LuTcZn in Pnma by ML-DFT-r2SCAN → imaginary permittivity ε″ at 633 nm 26.9
MnPt5Ag2 in I4/mmm by ML-DFT-r2SCAN → vF,rms 4.23 ×10⁵ m/s
Ni2MnGa in Fm-3m by ML-DFT-r2SCAN → vib. free energy (298 K) -10 meV atom⁻¹
aurihydrargyrumite (Au6Hg5) by ML-DFT-r2SCAN → elastic modulus (E) 42.1 GPa
HfFeRhSn in F-43m by ML-DFT-r2SCAN → product of resistivity and mean free path 25.6 ×10⁻¹⁶ Ω m²
Ca2Mn3O8 in C2/m, (001) slab by ML-r2SCAN+U → predicted surface band gap 1.56 eV
Th9TaAl2Ni12O18 in P4/mmm by ML-DFT-r2SCAN → mean acoustic wave velocity 2.99 km/s
V3Re2CoSi2B in P-62m by ML-DFT-r2SCAN → largest atom-resolved magnetic moment 0.61 Bohr magnetons